Values estimated by a neural network for possibly hypothetical materials (not simulated directly).

orthorhombic MgS<sub>3</sub>Zn<sub>2</sub> (space group Fdd2, orthorhombic)
functional: ML-r²SCANh
ion-clamped dielectric constant: 4.65

trigonal CaHfO<sub>8</sub>P<sub>2</sub> (space group P-3m1, trigonal)
functional: ML-HSE06
ion-clamped dielectric constant: 2.79

orthorhombic Ba<sub>3</sub>Ga<sub>2</sub>N<sub>4</sub> (space group Pnna, orthorhombic)
functional: ML-HSE06
ion-clamped dielectric constant: 5.93

orthorhombic BaHfSe<sub>3</sub> (space group Pbca, orthorhombic)
functional: ML-HSE06
ion-clamped dielectric constant: 7.87

monoclinic CrPaS<sub>6</sub>Sr<sub>2</sub> (space group P2<sub>1</sub>/c, monoclinic)
functional: ML-r2SCAN
ion-clamped dielectric constant: 7.42

TePS (space group P4212)
functional: ML-HSE06
ion-clamped dielectric constant: 9.1

MgNiB6O11 (space group Pmmn)
functional: ML-r2SCAN
electronic contribution to the dielectric constant from r2SCAN: 3.16

tetragonal BGeS<sub>4</sub>Sb (space group P-4m2, tetragonal)
functional: ML-HSE06
ion-clamped dielectric constant: 8.1